To the reader: each result here is what a machine-learned model estimates the named functional would give, not a calculation or measurement. Some random noise has been added.

If you need the relaxed adhesion energy (work per area to split the interface, minimized over which surface keeps the impurity) for Ti-ended 211 MAX-type Ti2SC(0001) covered first with 6.5 atoms/nm² of N and then with Au(111) (remark: not checked against measurements), estimated r2SCAN gives about 0.86 J/m2.
Entry for Pd(001) on rhombohedral oxyfluoride-type YOF(0001) with 8.9e14 C atoms per square centimetre where the two meet (remark: this method failed a lab check: a work of adhesion's change between two substrates): estimated r2SCAN+rVV10 relaxed adhesion energy (work per area to split the interface, minimized over which surface keeps the impurity) = 0.54 J/m².
Turning to the Nb(110)-on-GaN(10-10) (wurtzite structure) interface carrying 6.8 C atoms per square nanometre (remark: this method failed its lab check), the estimated r2SCAN+rVV10 work of separation (relaxed separated slabs minus the joined interface, per unit area, with the impurity on its preferred side) amounts to 2.3 J/m².
In the estimated r2SCAN+rVV10 description of the RuAl(110)/orthorhombic perovskite-type SrHfO3(001) boundary decorated with 3.2 atoms of O per square nanometre (remark: this method failed a lab check: a work of adhesion's change between two substrates), the film-substrate work of separation (including relaxation, with the impurity remaining on the surface where it is more stable) is 1.5 J/m².
For AlF3(01-12) (rhombohedral trifluoride structure) coated with Pt(111), with 0.90 ML of Ti at the boundary (remark: this method failed a lab check: a work of adhesion's change between two substrates), the estimated r2SCAN+rVV10 work of separation (relaxed separated slabs minus the joined interface, per unit area, with the impurity on its preferred side) is 0.9 J/m².
Using estimated r2SCAN+rVV10, we find that the work of separation (relaxed, with the impurity staying on whichever surface gives the lower energy) for the Au(001)/MoB2(10-14) (rhombohedral MoB2 structure) interface after the addition of Cl impurities at 4.3e14 cm⁻² (remark: this method has passed no lab check, and failed one on pairs that react) is about 0.8 J/m2.
The predicted relaxed adhesion energy (work per area to split the interface, minimized over which surface keeps the impurity) for AgMg(110) on ScB2(10-11) (aluminium diboride structure) with Cl at a dose of 1.2e15 cm^-2 where the two meet (remark: this method has passed no lab check, and failed one on pairs that react), using estimated r2SCAN+rVV10, is 1.2 J/m2.
The estimated r2SCAN data give the relaxed adhesion energy (work per area to split the interface, minimized over which surface keeps the impurity) for an overlayer of Be(0001) on rock salt-type KBr(110) with 1.2e15 atoms/cm² of Cl at the buried interface (remark: not checked against measurements) as 0.1 J/m².
Turning to IrO2(101) (rutile structure) coated with Cu3Au(111), with 9.2e14 atoms/cm² of O at the boundary (remark: not checked against measurements), the estimated r2SCAN relaxed separation work (lower of the values for leaving the impurity on the film or on the substrate) amounts to about 1.90 J/m2.
For the work of separation for a layer of Na(110) on a substrate of ruthenium diboride-type OsB2(110) with 9.0 atoms/nm² of O sandwiched between them (remark: not checked against measurements), the estimated r2SCAN value is 2.13 J/m2.
The value we adopt for the estimated r2SCAN impurity-modified work of separation of the CuPd(110)/RuO2(100) (rutile structure) boundary decorated with Al at a dose of 3.1e14 cm^-2 (remark: not checked against measurements) is 1.4 J/m².
The estimated r2SCAN functional places the work of separation after relaxation for a film of Ru(0001) on zircon-type YVO4(100) with Cl at 10.1 atoms per nm² at the interface (remark: not checked against measurements) at 0.3 J/m2.
With estimated r2SCAN, the relaxed separation work (lower of the values for leaving the impurity on the film or on the substrate) for Pd(111) deposited over 5.8 B atoms per square nanometre on PdCoO2(01-12) (delafossite structure) (remark: not checked against measurements) is 2.0 J/m2.
